# Values estimated by a neural network for real and hypothetical materials

[ML-r²SCAN] TlAlDy (P63/mmc): reflectance R(λ_dip) = 49.8 %